Estimated by a model fitted to DFT

wurtzite BeO, complex of O replacing a Be atom and a Li interstitial by ML-predicted HSE06 → pair binding energy at total charge +2 -0.04 eV
monoclinic ZrO2, Hf_Zr-Cl_i pair by estimated HSE06 → equilibrium binding energy at the host's own trapped hole's level 0.05 eV
Hf0.5Zr0.5O2 in hafnia's polar orthorhombic form, with Hf and Zr in alternate (001) planes, In-on-Zr substitution adjacent to P at a site normally held by Hf by ML-predicted HSE06 → fixed-charge binding energy (q = -2) 0.1 eV
4H-SiC, diffusing N interstitials with charge -3 by estimated r2SCAN → migration barrier 2.57 eV
rutile GeO2, nearest-neighbor pair of a K interstitial and a missing O atom by ML-predicted HSE06 → Fermi-level-dependent binding energy at the valence band's top -0.43 eV
hexagonal GaN, nearest-neighbor pair of an extra, interstitial carbon atom and cadmium on the gallium site by ML-HSE06 → association energy for Cd_Ga(-1) + C_i(0) → Cd_Ga–C_i(-1) 0.44 eV
monoclinic HfO2, substitutional Li on the Hf sublattice paired with W on the Hf site by estimated HSE06 → binding energy (positive if they attract) (Li_Hf(-1) + W_Hf(+2) → Li_Hf–W_Hf(+1)) 0.79 eV
α-Al2O3, Y_Al-F_i pair by ML-predicted HSE06 → pair binding energy (Y_Al(+1) + F_i(+1) → Y_Al–F_i(+2)) 0.35 eV
rock-salt MgO, Hf_Mg-Sr_Mg complex by estimated HSE06 → fixed-charge binding energy for Hf_Mg(+1) + Sr_Mg(0) → Hf_Mg–Sr_Mg(+1) 0.11 eV
low quartz (SiO2), substitutional Ca on the Si sublattice paired with substitutional Hf on the Si sublattice by estimated HSE06 → fixed-charge binding energy (q = +2) 0.65 eV
CdTe [F-43m], O_Te with a neighbouring V_Te [+1], zinc-blende by ML-predicted r2SCAN → migration energy 1.67 eV
diamond cubic Si [Fd-3m], Pt-on-Si substitution directly beside a single Si interstitial by ML-estimated HSE06 (remark: shallow levels aren't counted) → +1/0 ionization level above the VBM 0.42 eV
hexagonal La2O3 [P-3m1], substitutional fluorine on the oxygen sublattice next to tungsten in place of one lanthanum atom by surrogate HSE06 → binding energy with the Fermi level at the conduction band's bottom 0.64 eV
zinc-blende GaP, Se on P's site next to interstitial Cl by surrogate HSE06 → binding energy (positive if they attract) (between neutral defects) 1.67 eV
diamond-cubic Ge [Fd-3m], complex of Bi substituting for Ge and a single Ru atom replacing Ge at nearest-neighbour separation by surrogate HSE06 → association energy for Bi_Ge(+1) + Ru_Ge(+2) → Bi_Ge–Ru_Ge(+3) -0.29 eV
hafnon (HfSiO4), complex formed by a hafnium vacancy and a vanadium interstitial defect by ML-HSE06 hybrid DFT → binding energy of the complex (positive means attraction) for V(Hf) (q = -4) + vanadium(i) (q = 0) -> (V(Hf)–vanadium(i)) (q = -4) 1.77 eV